Surrogate-model predictions

crystal & symmetry & system & functional & remark & result \\
\hline
4H-silicon carbide & P6_3mc, No. 186 & boron-lithium pair (B_C–Li_i) & ML-hybrid DFT (HSE06) & shallow levels aren't counted & transition level above valence band (+1/0) 0.2 eV \\
monoclinic zirconia & P2_1/c, No. 14 & silicon-tungsten pair (Si_Zr–W_Zr) & ML-predicted hybrid DFT (HSE06) & - & binding energy (positive if they attract) (Si_Zr(+1) + W_Zr(+2) → Si_Zr–W_Zr(+3)) 0.26 eV \\
monoclinic ordered Hf0.5Zr0.5O2 & Pc, No. 7 & sodium-yttrium pair (Na_Hf–Y_Zr), ordered alloy & estimated hybrid DFT (HSE06) & - & binding energy (positive if they attract) (Na_Hf(-1) + Y_Zr(-1) → Na_Hf–Y_Zr(-2)) 0.11 eV \\
polar orthorhombic hafnium oxide & Pca2_1, No. 29 & barium-titanium pair (Ba_Hf–Ti_Hf) & surrogate hybrid DFT (HSE06) & shallow levels aren't counted & transition level above valence band (0/-2) 1.64 eV \\
diamond cubic silicon & - & sulfur-manganese pair (S_Si–Mn_i) & ML-hybrid DFT (HSE06) & - & binding energy (positive if they attract) (S_Si(+1) + Mn_i(+1) → S_Si–Mn_i(+2)) 0.78 eV \\
theta-alumina & - & bromine-carbon pair (Br_O–C_i) & ML-predicted hybrid DFT (HSE06) & - & binding energy (positive if they attract) (Br_O(+1) + C_i(+2) → Br_O–C_i(+3)) -0.82 eV \\
wurtzite GaN & P63mc & La on Ga's site next to interstitial Be & ML-hybrid DFT (HSE06) & - & binding energy (positive if they attract) (Fermi level at mid-gap) 0.41 eV \\